Rough figures, taken from calculations and perturbed at random.

For the ReZr–a-SiO<sub>2</sub> interface (remark: a learned potential made the glass), the work of separation with slabs frozen at the interface geometry expected from approximate r²SCAN is about 3.05 J/m2.
For Na as an interstitial at the interface of GaAs on Ge(001) (1.55×10¹⁴ per cm²), the interfacial segregation energy (Ge bulk reference) expected from approximate HSE is -0.12 eV.
The binding energy (isolated defects minus complex) for Ti<sub>Mo</sub> (q = -2) + Va<sub>Mo</sub> (q = -1) → (Ti<sub>Mo</sub>-Va<sub>Mo</sub>) (q = -3) that approximate r²SCAN assigns to Ti on Mo's site next to a vacancy of Mo in 2H-MoS2 (P63/mmc) (remark: Ti_Mo–v_Mo(-3) may not be converged) is -0.20 eV.
Result for an interstitial H atom paired with S-site Se in 2H-MoS<sub>2</sub> (P6<sub>3</sub>/mmc), approximate HSE level, (+1/0) level relative to the valence band maximum: 0.8 eV.
Estimated (0/−1) level relative to the valence band maximum for a Zn antisite on the Ga site paired with Ga-site Al in InGaZnO<sub>4</sub> (P2/m, an ordered alloy) (approximate r²SCAN): about 0.39 eV.
Here the E<sub>F</sub> − E<sub>v</sub> at the interface for C2/m TiO(20-1) on R-3m NaRhO2(10-14) (remark: this method failed a lab check: a barrier's change between two metals on one substrate) is given by approximate r²SCAN+rVV10 with HSE06 band edges as about 1.6 eV.
The approximate HSE06 + SOC value of the segregation energy relative to the bulk for the gallium dopant on germanium site 17 (surrounded by 5 Ti, 1 Ge and 3 Si) in an amorphous Ti<sub>0.50</sub>(Si,Ge)0.50 contact layer on Si<sub>0.5</sub>Ge<sub>0.5</sub> (wide sample 3) is about -0.5 eV.
